ML-r2SCAN gives AlZn4LiAs4 (P-42m) an estimated band gap of 0.75 eV. ML-r²SCAN+U gives Mn4NiP3O14 (P-1) an estimated band gap of 0.52 eV. ML-r2SCAN gives Fe3Th4Hf2P6 (C222) an estimated band gap of 0.00 eV. ML-r2SCAN gives SnAu4Ba2Si3 (R-3m) an estimated band gap of 0.00 eV. ML-r2SCAN gives MnSc3O (P4/mmm) an estimated band gap of 0.00 eV. ML-r²SCAN+rVV10 gives Zn2Sr3As4 (Cm) an estimated band gap of 0.00 eV. ML-r2SCAN predicts that NpCd3O6 (R-3) has an estimated band gap of 1.84 eV. ML-r2SCAN predicts that LaP3O9·3H2O (P-6) has an estimated band gap of 6.05 eV.